Surrogate-model predictions

Within ML-predicted HSE06, Cl substituting for N paired with a Fe atom occupying a B site in bulk hexagonal BN is found to have a binding energy (positive if they attract) (Cl_N(+2) + Fe_B(-1) → Cl_N–Fe_B(+1)) of 3.8 eV.
The As_Si-Li_C pair in 4H-SiC was studied in ML-predicted HSE06 (remark: shallow levels aren't counted), where its 0/-1 level, VBM-referenced equals 1.55 eV.
Within ML-predicted HSE06, an In_Hf substitution next to a hafnium vacancy in monoclinic HfO2 is found to have a binding energy associated with In_Hf(-1) + v_Hf(-2) → In_Hf–v_Hf(-3) of 0.08 eV.
B on Si's site next to F on Si's site in SiGe, ordered as zinc blende (the real alloy is random) was studied in ML-predicted HSE06, where its E_B (neutral) equals 1.11 eV.